Machine-learning estimates, not calculations

{"formula": "monoclinic zirconia", "case": "Nb(Zr)–Mn(i) center", "xc": "estimated DFT-HSE06", "pair binding energy for Fermi level at the conduction band minimum (energy cost of separating the pair) [eV]": 0.19}
{"formula": "wurtzite ZnO", "sg": "P63mc", "case": "C on O's site next to Cu on Zn's site", "xc": "estimated DFT-HSE06", "pair binding energy for Fermi level in the middle of the gap (energy cost of separating the pair) [eV]": 0.6}